Surrogate-model predictions

compound, symmetry, case, method, remark, result
bulk 2H-WSe2, -, interstitial Cu in charge state 0, surrogate r2SCAN, -, migration barrier 0.6 eV
monoclinic ZrO2, -, Sn on the Zr sublattice next to a single Sc atom replacing Zr, ML-HSE06, -, defect-pair binding energy for Sc_Zr(+1) + Sn_Zr(0) → Sc_Zr–Sn_Zr(+1) 0.18 eV
bixbyite In2O3, -, Be on In's site next to Hf on In's site, surrogate HSE06, -, neutral-state association energy 1.99 eV
wurtzite BeO, -, Cl_O + V_O complex in the +1 charge state, estimated r2SCAN, -, long-range migration barrier 5.05 eV
ZrN, Fm-3m, "germanium migration by the vacancy mechanism, rock-salt, on N's site, paired with a vacancy of N", surrogate r2SCAN, -, kinetic barrier to long-range diffusion 3.9 eV
fluorite CaF2, -, vacancy-assisted Sc on Ca sites (with V_Ca) with charge -1, surrogate r2SCAN, -, migration barrier 2.2 eV
bixbyite Sc2O3, -, S occupying one O site and S occupying one O site side by side, surrogate HSE06, shallow levels aren't counted, E(+6/+4) − E_VBM 0.7 eV
ZnS, F-43m, "0 state of vacancy-assisted Hf on Zn sites (with V_Zn), zinc-blende", ML-predicted r2SCAN, -, migration energy 1.56 eV
α-Al2O3, -, rhenium atom occupying an aluminum site next to an oxygen vacancy, ML-estimated HSE06, shallow levels aren't counted, E(-3/-4) − E_VBM 8.06 eV
rock-salt MgO, -, one Br atom in place of a host O atom as a nearest neighbour of the H_i defect, ML-estimated HSE06, -, pair binding energy at total charge 0 0.94 eV
diamond-cubic Ge, -, substitutional Si on the Ge site as a nearest neighbour of the Mn_i defect, estimated HSE06, shallow levels aren't counted, transition level above valence band (+1/0) 0.6 eV
orthorhombic Si2N2O, -, K interstitial directly beside an interstitial Li atom, ML-estimated HSE06, shallow levels aren't counted, thermodynamic charge transition level (0/-2) from the valence band 6.37 eV
SrTiO3, I4/mcm, "+3 state of Al atom at an interstitial site, tetragonal", estimated r2SCAN, -, long-range migration barrier 0.82 eV
A-type La2O3, -, C at a La site next to a Co interstitial, ML-HSE06, shallow levels aren't counted, -5/-6 ionization level above the VBM 5.13 eV
zinc-blende CdTe, -, F_int(-1), ML-predicted r2SCAN, -, energy barrier for diffusion (excluding formation) 0.92 eV
GaN, -, "Li_Ga–V_Ga pair, q = -5, wurtzite", surrogate r2SCAN, -, migration energy 1.95 eV
HfZrO4, Pc, "P atom at an interstitial site with charge +1, ordered ferroelectric", surrogate r2SCAN, -, activation energy for migration 1.05 eV
AlN, P63mc, "Hf migration by the interstitial mechanism, wurtzite, charge +4", estimated r2SCAN, -, migration energy 2 eV
m-HfO2, -, Se substituting for O immediately neighbouring an extra Co atom between lattice sites, surrogate HSE06, -, binding energy (positive if they attract) (Fermi level at the conduction band's bottom) 0.62 eV
4H-SiC, -, Na interstitial next to In on the C sublattice, ML-estimated HSE06, shallow levels aren't counted, E_C − ε(+1/0) 1.98 eV
InP, F-43m, "In-site W with an adjacent In vacancy in the 0 charge state, zinc-blende", surrogate r2SCAN, -, migration barrier 2.21 eV
sphalerite ZnTe, -, Te substituting for Zn directly beside Sc on the Zn sublattice, surrogate HSE06, -, pair binding energy for a Fermi level at mid-gap 0.22 eV
bulk hexagonal BN, -, Zr on B's site next to interstitial Cl, estimated HSE06, shallow levels aren't counted, -1/-2 thermodynamic level (from VBM) 5.19 eV
rhombohedral perovskite LaAlO3, -, F atom occupying an O site paired with Na at an Al site, ML-HSE06, shallow levels aren't counted, transition level above valence band (+3/+2) 0.02 eV
Co, P63/mmc, "vacancy-mediated Cr diffusion, hcp, on Co's site, paired with a vacancy of Co", ML-r2SCAN, -, diffusion barrier 0.77 eV
c-Si, -, nearest-neighbor pair of a Si atom at an interstitial site and a Co_i interstitial, ML-estimated HSE06, -, pair binding energy for a Fermi level at the valence band's top -0.28 eV
rutile TiO2, -, "extra, interstitial Li atom beside a S atom occupying an O site", ML-predicted HSE06, -, binding energy for S_O(+6) + Li_i(+1) → S_O–Li_i(+7) -0.03 eV
zinc-blende GaP, -, +2 state of Si_int, ML-estimated r2SCAN, -, diffusion barrier 1.05 eV
Ag, Fm-3m, "Zr hopping via vacancies, fcc, on Ag's site, paired with a vacancy of Ag", ML-estimated r2SCAN, -, kinetic barrier to long-range diffusion 0.71 eV
β-Ga2O3, C2/m, Hf at a site normally held by Ga immediately neighbouring one As atom in place of a host O atom, ML-estimated HSE06, shallow levels aren't counted, transition level above valence band (+1/0) 2.15 eV
beta-Si3N4, P63/m, complex of Al replacing a Si atom and Ca on the Si site, ML-estimated HSE06, shallow levels aren't counted, "+1/0 level, VBM-referenced 0.32 eV"
B4 ZnO, -, Ti-on-Zn substitution directly beside an interstitial Be atom, ML-estimated HSE06, -, neutral binding energy -0.52 eV